formula & functional & remark & Young's modulus [GPa] \\
\hline
glassy Y0.55Ge0.45Ox & ML-r2SCAN+rVV10 & a learned potential made the glass & 98 \\
glassy Ge–As–Te (45 at.% Ge, 13 at.% As and 42 at.% Te) & ML-r2SCAN+rVV10 & a learned potential made the glass & 30.8 \\
glassy aluminum lanthanum oxide (La/(Al+La) = 0.19) & ML-r2SCAN+rVV10 & a learned potential made the glass & 123 \\
amorphous Fe64Al36 oxynitride with 30% N & ML-r2SCAN+rVV10 & a learned potential made the glass & 132 \\
glassy silver-antimony (40 at.% Ag and 60 at.% Sb) & ML-r2SCAN+rVV10 & a learned potential made the glass & 40.5 \\
glassy Ge9H (mass density 2.364 g cm⁻³) & ML-r2SCAN+rVV10 & a learned potential made the glass & 95 \\
glassy W0.37Y0.31Hf0.28Ti0.04Ox & ML-r2SCAN+rVV10 & a learned potential made the glass & 79 \\
glassy Ge–Te–Se (5 at.% Ge, 46 at.% Te and 49 at.% Se) & ML-r2SCAN+rVV10 & a learned potential made the glass & 16.4 \\
amorphous Ni55P33Mo12 & ML-r²SCAN & a learned potential made the glass; the modulus is about 15% above a fully relaxed glass's & 138 \\
glassy TiZrOx (Ti:Zr = 63:37) & ML-r2SCAN+rVV10 & a learned potential made the glass & 130 \\
glassy Ta0.64Y0.36Ox & ML-r2SCAN+rVV10 & a learned potential made the glass & 100 \\
melt-quenched amorphous Ca–Zr–W (57 at.% Ca, 27 at.% Zr and 16 at.% W) & ML-r²SCAN & a learned potential made the glass; the modulus is about 15% above a fully relaxed glass's & 26.6 \\
glassy Hf0.71Y0.29Ox & ML-r2SCAN+rVV10 & a learned potential made the glass & 139 \\
amorphous In52Ga26Al22 oxide & ML-r2SCAN+rVV10 & a learned potential made the glass & 114 \\
glassy Al0.43Si0.37Y0.2Ox & ML-r2SCAN+rVV10 & a learned potential made the glass & 101 \\
melt-quenched amorphous W–Zr–Fe (60 at.% W, 33 at.% Zr and 7 at.% Fe) & ML-r²SCAN & a learned potential made the glass; the modulus is about 15% above a fully relaxed glass's & 130 \\
glassy Al0.42Hf0.34Ba0.24Ox & ML-r2SCAN+rVV10 & a learned potential made the glass & 91 \\
amorphous B39Al31Li30 oxide & ML-r2SCAN+rVV10 & a learned potential made the glass & 71 \\
glassy As–Sb–Se (16 at.% As, 17 at.% Sb and 67 at.% Se) & ML-r2SCAN+rVV10 & a learned potential made the glass & 16.6 \\
glassy HfTiOx (Hf:Ti = 57:43) & ML-r2SCAN+rVV10 & a learned potential made the glass & 138 \\
amorphous Zr84Ta16 oxide & ML-r2SCAN+rVV10 & a learned potential made the glass & 133 \\
amorphous Al55Si18Ba17Y10 oxide & ML-r2SCAN+rVV10 & a learned potential made the glass & 85 \\
glassy Al–W–C (27 at.% Al, 6 at.% W and 67 at.% C, mass density 2.548 g cm⁻³) & ML-r2SCAN+rVV10 & a learned potential made the glass & 239 \\
glassy aluminum gallium oxide (Ga/(Al+Ga) = 0.18) & ML-r2SCAN+rVV10 & a learned potential made the glass & 155 \\